Output of a DFT surrogate for real and hypothetical materials (not first-principles results)

an ML model of a dielectric-dependent hybrid + spin-orbit coupling gives the β-Al1.25In0.5Ga0.25O3/β-Al1.5In0.5O3 interface on a (001) β-Ga2O3 substrate (remark: this method failed a lab check) a barrier height for electrons going from β-Al1.25In0.5Ga0.25O3 to β-Al1.5In0.5O3 of 0.4 eV. ML-r2SCAN+rVV10 predicts that 2L-Ta4Co2PdS12 (remark: this method failed a lab check) has a work of separation of 0.34 J m-2.